Surrogate-model predictions

ML-predicted hybrid DFT (HSE06) predicts that a sulfur-for-oxygen substitution paired with a niobium-for-silicon substitution in α-quartz silica (P3221) (remark: shallow levels aren't counted) has an ε(3+/2+) − Ev of 0.34 eV.

ML-estimated hybrid DFT (HSE06) gives a tungsten-for-hafnium substitution paired with a strontium-for-hafnium substitution in orthorhombic HfO2 (hafnium oxide) (Pca21) a pairing energy (EF at the CBM, energy released on pairing) of -1.16 eV.

surrogate hybrid DFT (HSE06) gives vanadium (V, which isn't a vacancy) on Si's site next to interstitial Cu in 4H-SiC (P63mc) (remark: shallow levels aren't counted) an ε(-/2-) − Ev of 3.13 eV.

surrogate hybrid DFT (HSE06) predicts that Ge on Ga's site next to interstitial Mn in β-Ga2O3 (C2/m) has a pairing energy ((Ge_Ga–Mn_i)²⁺ formed from Ge_Ga⁺ + Mn_i⁺, energy released on pairing) of -0.38 eV.

estimated hybrid DFT (HSE06) predicts that Ag on Sr's site next to Si on O's site in tetragonal SrTiO3 (I4/mcm) has a pairing energy ((Ag_Sr–Si_O)³⁻ formed from Ag_Sr⁻ + Si_O²⁻, energy released on pairing) of 0.69 eV.

estimated hybrid DFT (HSE06) predicts that interstitial Ni next to interstitial Ni in diamond cubic Si (Fd-3m) has a pairing energy ((Ni_i–Ni_i)⁰ formed from Ni_i⁰ + Ni_i⁰, energy released on pairing) of 0.12 eV.

ML-hybrid DFT (HSE06) gives Cu on Mo's site next to Se on S's site in 2H-MoS2 (P63/mmc) (remark: shallow levels aren't counted) an ε(0/-) − Ev of 0.27 eV.

ML-estimated DFT (r2SCAN) gives Te_i diffusion in α-quartz germanium dioxide (charge state +2) a migration barrier of 0.94 eV.

ML-hybrid DFT (HSE06) gives C on O's site next to a vacancy of O in cubic Y2O3 (Ia-3) a pairing energy ((C_O–V_O)⁸⁺ formed from C_O⁶⁺ + V_O²⁺, energy released on pairing) of -2.97 eV.

surrogate hybrid DFT (HSE06) predicts that Pt_i diffusion in ZnTe (zinc telluride) (charge state +1) has a migration barrier of 0.33 eV.

ML-estimated DFT (r2SCAN) predicts that Ta_i diffusion in hexagonal lanthanum oxide (charge state +5) has a migration barrier of 2.27 eV.

estimated hybrid DFT (HSE06) predicts that Ag on Ga's site next to Ti on Ga's site in CuAu-I ordered InGaAs2 (P-4m2) (an ordered alloy) has a pairing energy (neutral pair from neutral constituents, energy released on pairing) of 0.85 eV.

surrogate hybrid DFT (HSE06) predicts that C on O's site next to Na on Mg's site in MgO (Fm-3m) has a pairing energy ((C_O–Na_Mg)⁻ formed from C_O⁰ + Na_Mg⁻, energy released on pairing) of 0.07 eV.

surrogate hybrid DFT (HSE06) gives a phosphorus monovacancy paired with a germanium-for-indium substitution in InP (indium phosphide) a pairing energy ((Ge_In–V_P)⁰ formed from Ge_In⁺ + V_P⁻, energy released on pairing) of 0.59 eV.

ML-DFT (r2SCAN) gives V_Al-mediated B_Al diffusion in Al (aluminum) a migration barrier of 1.22 eV.

surrogate hybrid DFT (HSE06) predicts that an oxygen-for-arsenic substitution paired with a fluorine-for-arsenic substitution in GaAs (gallium arsenide) has a pairing energy ((F_As–O_As)³⁺ formed from F_As²⁺ + O_As⁺, energy released on pairing) of 0.12 eV.